# Predictions of a model fitted to DFT for materials that may not exist (not first-principles results)

ML-r2SCAN run on AlZr3N5 in C2/m, monoclinic finished: predicted Eg = 0.88 eV
ML-r2SCAN run on La2Ir3AuSn4 in P-4m2 finished: predicted Eg = 0.00 eV
ML-r2SCAN run on Cd2SiS5 in Pccn finished: predicted Eg = 2.07 eV
ML-r2SCAN run on Mg2Zn3SeS4 in P2_1, monoclinic finished: predicted Eg = 3.12 eV
ML-r2SCAN+rVV10 run on Ba6In5Sb11 in Pnma finished: predicted Eg = 0.37 eV
ML-r2SCAN run on Hf2TaScC4 in R-3m, rhombohedral finished: predicted Eg = 0.00 eV
ML-r2SCAN run on Li2La2Y2HfTcO12 in P1, triclinic finished: predicted Eg = 0.51 eV
ML-r2SCAN run on SnTa2O6 in R3m, rhombohedral finished: predicted Eg = 2.91 eV
ML-r2SCAN+rVV10 run on BeNi5As4 in I4_1md, tetragonal finished: predicted Eg = 0.00 eV
ML-r2SCAN run on Ta2Te3 in Cmc2_1, orthorhombic finished: predicted Eg = 0.00 eV
ML-r2SCAN+rVV10 run on Ba4SnMg in P4/mmm, tetragonal finished: predicted Eg = 0.00 eV
ML-r2SCAN run on Gd2NiP2 in P6_3/mmc, hexagonal finished: predicted Eg = 0.00 eV
ML-r2SCAN+rVV10 run on GeSeS3 in C2, monoclinic finished: predicted Eg = 1.78 eV
ML-r2SCAN run on Ti3Fe4Cu2Sb4Mo in Pm, monoclinic finished: predicted Eg = 0.00 eV
ML-r2SCAN run on Pa2Ta2Ni9P2Au9 in Pbcm, orthorhombic finished: predicted Eg = 0.00 eV
ML-r2SCAN run on CuHf10N12 in P-31m, trigonal finished: predicted Eg = 0.00 eV
ML-r2SCAN+rVV10 run on BH20C15N3O8 in Pm finished: predicted Eg = 2.73 eV
ML-r2SCAN run on Sc9Tl2BiO18 in Ia-3, cubic finished: predicted Eg = 1.95 eV
ML-r2SCAN run on HfCo4As2 in Pccm finished: predicted Eg = 0.00 eV
ML-r2SCAN+U run on SbInTeS6 in P-31c, trigonal finished: predicted Eg = 0.75 eV
ML-optB86b-vdW run on GeBi4Te7 in P-3m1, trigonal finished: predicted Eg = 0.38 eV
ML-r2SCAN+rVV10 run on ScAlP2 in I41/amd finished: predicted Eg = 0.00 eV
ML-r2SCAN+rVV10 run on YLi3Te3 in R-3, rhombohedral finished: predicted Eg = 2.12 eV
ML-r2SCAN run on Dy5AlGe2 in I4/mcm, tetragonal (remark: 4f levels left out) finished: predicted Eg = 0.00 eV
ML-r2SCAN+U+rVV10 run on Co2TaSbO6 in P2_1, monoclinic finished: predicted Eg = 2.48 eV
ML-r2SCAN+rVV10 run on FeAl2F9 in P-3m1, trigonal finished: predicted Eg = 2.92 eV
ML-r2SCAN run on VMoPt4 in P4/mmm, tetragonal finished: predicted Eg = 0.00 eV
ML-r2SCAN run on Ba4Ag4SbP in P4/mmm, tetragonal finished: predicted Eg = 0.00 eV
ML-r2SCANh run on Si2Ge2S3Br4Cl2 in P-1, triclinic finished: predicted Eg = 3.79 eV
ML-r2SCAN run on Mg3ZnIn2 in P4/mmm, tetragonal finished: predicted Eg = 0.00 eV
ML-r2SCAN+U run on MnO(SeO4) in C2/c finished: predicted Eg = 0.97 eV
ML-r2SCAN run on Hf3ZrNb9Ga3Fe8 in Imma finished: predicted Eg = 0.00 eV